Formula, Symmetry, Case, Theory, Result
Sr7La3Al3Sb3O5, P4/nmm, -, ML-r2SCAN+rVV10, incompressibility 62 GPa
Ag2Ga2GeS6, Cc, -, ML-HSE06, ion-clamped dielectric constant 5.51
neodymium aluminum indium nitride NdAl6In2N9, I-43m, -, ML-r2SCAN, "isotope-pure κph at T = 300 K, averaged over directions (BTE, r2SCAN) 27.6 W/m·K"
Bi-Au compound BiAu5, P6/mmm, (30-31) surface plane, ML-r2SCAN, WF 4.66 eV